Estimated by a model fitted to DFT

C in Fd-3m, Ga-P pair (GaC–PC) | estimated HSE06 | binding energy E<sub>b</sub> for Ga<sub>C</sub>′ + P<sub>C</sub><sup>•</sup> -> (Ga<sub>C</sub>–P<sub>C</sub>)<sup>×</sup> (energy released on pairing): -0.34 eV
monoclinic HfO<sub>2</sub> in P2<sub>1</sub>/c, P-S pair (PHf–SO) | estimated HSE06 | binding energy E<sub>b</sub> for P<sub>Hf</sub><sup>•</sup> + S<sub>O</sub><sup>••</sup> -> (P<sub>Hf</sub>–S<sub>O</sub>)<sup>•••</sup> (energy released on pairing): 1.39 eV
diamond cubic Si, Mo-Zn pair (MoSi–ZnSi) | surrogate HSE06 | binding energy E<sub>b</sub> for E<sub>F</sub> at the CBM (energy released on pairing): 1.35 eV
alpha-Al2O3 in R-3c, C on O's site next to interstitial K | estimated HSE06 | binding energy E<sub>b</sub> for E<sub>F</sub> at the VBM (energy released on pairing): -1.8 eV